Estimates from a network trained on simulations for possibly hypothetical materials

Calculations on a (10$\bar{1}$) slab of C$_5$H$_5$N$_6$NaO in P2$_1$/c with ML-r2SCAN+rVV10 yield an ionization energy of 6.3 eV. With ML-DFT (r2SCAN), we obtain for the (10-10) surface of AgFeO2 in P63/mmc an ionization energy of 5.2 eV. Calculations on the (100) surface of SrNa2GeS4 in I222 with ML-r2SCAN+rVV10 yield an ionization energy of 6.2 eV. With ML-DFT (r2SCAN), we obtain for the (001) surface of KMnO4 in I41/a an ionization energy of 7.6 eV. With ML-DFT (r2SCAN), we obtain for a (010) slab of CdLaGaHfO$_6$ in Pc an ionization energy of 6.3 eV. Calculations on a (21$\bar{1}$) slab of Ba$_2$Al(CO$_3$)$_3$F in P2$_1$/m with ML-DFT (r2SCAN) yield an ionization energy of 6.1 eV. Calculations on the (100) surface of LaN in Fm-3m with ML-DFT (r2SCAN) yield an ionization energy of 2.8 eV. Calculations on a (100)-oriented surface of tetragonal CsK4OsSO8 in I-4m2 with ML-DFT (r2SCAN) yield an ionization energy of 3.1 eV.